formula; space group; system; method; remark; result
Mo₃Si₄; P2₁/m; -; ML-DFT (r2SCAN); -; bulk modulus 222 GPa
Ni₂CoSi₂O₇; C2/c; (010) slab, from the bulk band edges; ML-r²SCAN+U; -; ionization potential 6.5 eV
amorphous Hf₀.₇La₀.₂₃Al₀.₀₇O₁.₃N₀.₃₆₇; -; -; ML-r²SCAN+rVV10; a learned potential made the glass; formation energy -3.2 eV/atom
InAl₂Sb₃; Imm2; missing Sb atom; ML-DD-RSH-CAM; further charges may be stable; transition level above valence band (+1/0) 0.7 eV
glassy Si₁₉.₁P₁₂.₂O₆₈.₇; -; -; ML-r²SCAN+rVV10; a learned potential made the glass; Young's modulus 59 GPa
Ru3As2; P-4m2; (210) surface; ML-DFT (r2SCAN); -; adsorption energy of H by r2SCAN -0.7 eV
Mg₂Sb₂O₇; C2/m; -; ML-r²SCANh; -; electronic permittivity 3.2
glassy Ti₁₅.₁Ta₁₀.₄Nb₅.₂O₆₉.₃; -; -; ML-r²SCAN+rVV10; a learned potential made the glass; density 5.5 g/cm³
AgGa₃As₂Se₂; P4̄m2; F substituting for Se; ML-r²SCAN with HSE06 band edges; further charges may be stable; transition level above valence band (0/-1) 0.7 eV
CuInSe₂ (copper indium selenide); I4̄2d; Al interstitial; an ML model of the study of a defect (r²SCAN, against HSE06's band edges); further charges may be stable; defect's formation energy in mid-gap, under the growth that favours it 2.5 eV
amorphous Al48Sn26Ga21Zn5 oxide; -; -; ML-r²SCAN+rVV10; a learned potential made the glass; density 4.8 g/cm³
P212121 BaSiO3(001) on Cmc21 SrBi2Ta2O9(110); -; -; ML-r²SCAN+rVV10 with HSE06 band edges; -; valence offset (film less substrate) -0.4 eV
Ti₆Zn₂B; P6̄2m; -; ML-DFT (r2SCAN); -; bulk modulus 125 GPa
glassy germanium-tellurium-sulfur (45 at.% Ge, 28 at.% Te and 27 at.% S); -; -; ML-r²SCAN+rVV10; a learned potential made the glass; formation energy -0.1 eV/atom
C4H7OSrICl; P-1; -; ML-r²SCAN+rVV10; -; predicted band gap 4.6 eV
YAuF₆; P4/mmm; -; ML-r²SCAN+rVV10; -; hole mass 4 m_e
ScGaHfO₅; Pnnm; -; ML-DFT (r2SCAN); without LO-TO splitting; highest zone-center phonon 817 cm-1
Sc2Sb on Cd2SeTe(110); -; -; ML-DFT (r2SCAN); -; interface energy -0.9 J/m²
In₀.₉₃₇₅Al₀.₀₆₂₅As₀.₉₃₇₅Sb₀.₀₆₂₅/Hg₀.₆₈₇₅Zn₀.₃₁₂₅S₀.₈₇₅Te₀.₁₂₅ heterojunction, strained to In₀.₅₆₂₅Ga₀.₄₃₇₅As (001); -; -; ML-HSE06+SOC; this method failed a lab check; hole barrier from the first layer into the second 0.6 eV
VIr3 on Si(111); -; -; ML-r²SCAN with HSE06 band edges; this method failed a lab check; electron barrier 0.7 eV
β-Al₀.₂₅In₀.₂₅Ga₁.₅O₃/β-Al₀.₇₅In₀.₅Ga₀.₇₅O₃ heterojunction, strained to β-Al₀.₂₅Ga₁.₇₅O₃ (001); -; -; an ML model of a dielectric-dependent hybrid+SOC; this method failed a lab check; hole barrier from the first layer into the second -0.1 eV
TiW₇; R3̄m; (101̄0) slab; ML-r²SCAN+rVV10; -; work function 4.3 eV
SrCO₃(001) covered by ZrRh₃(110), fit 2; -; -; ML-r²SCAN+rVV10 with HSE06 band edges; this method failed a lab check; electron barrier 1.7 eV
C4H12F6N2Si; C2/c; -; ML-r²SCAN+rVV10; -; electron effective mass 1.0 m_e
glassy gallium-arsenic-selenium (36 at.% Ga, 23 at.% As and 41 at.% Se); -; -; ML-r²SCAN+rVV10; a learned potential made the glass; formation energy -0.4 eV/atom
Ba₃Ga₃Bi₂P; Pmm2; (100) slab; ML-DFT (r2SCAN); -; surface energy 0.5 J/m2
In0.8125Al0.1875As/In0.5625Al0.4375P on In0.5Ga0.5As(001); -; -; ML-HSE06+SOC; this method failed a lab check; electron barrier from the first layer into the second 0.6 eV
InGaN₂(010) [wurtzite (10-10)] with a K₃OI(100) overlayer; -; -; ML-r²SCAN+rVV10 with HSE06 band edges; -; valence offset (film less substrate) -0.6 eV
amorphous Mo38Si25B25Hf12 oxide; -; -; ML-r²SCAN+rVV10; a learned potential made the glass; density 4.0 g/cm³
largely disordered Ti₃Pt electrode on a-ZrO₂, with 4.5 O/nm² at the interface; -; -; ML-DFT (r2SCAN); a learned potential made the glass; unrelaxed work of separation 4.3 J/m²
MgYH₄; P4/mmm; -; ML-DFT (r2SCAN); -; bulk modulus 72 GPa
Si₁₋ₓGeₓ (x = 0.8125)/Ge₁₋ₓSnₓ (x = 0.09375) heterojunction, strained to Si₀.₅Ge₀.₅ (001); -; -; ML-HSE06+SOC; this method failed a lab check; hole barrier from the first layer into the second -0.4 eV